Within ML-r2SCAN+rVV10, C2H7N4SI (P-1) is found to have an electron effective mass of 4.5 m0.
Within ML-r2SCAN+rVV10, Cs2(SH)(SeH) (#199) is found to have an electron effective mass of 0.46 m0.
Within ML-r2SCAN+U+rVV10, BaZrF6 (#225) is found to have an electron effective mass of 2.66 m0.
Within ML-r2SCAN, KNaCd3O4 (#8) is found to have an electron effective mass of 0.253 m0.
Within ML-r2SCAN, Sr(HF2)2 (Fddd) is found to have an electron effective mass of 0.57 m0.
CaTl3LaO7 (#5) was studied in ML-HSE06 with spin-orbit coupling where it matters, over all directions, where its electron effective mass equals 0.35 m0.
Na2Ca3Ta2O9 (#155) was studied in ML-r2SCAN, where its electron effective mass equals 0.84 m0.
Al2Ag2SnHg4Se10 (#111) was studied in ML-r2SCAN+rVV10, where its electron effective mass equals 0.086 m0.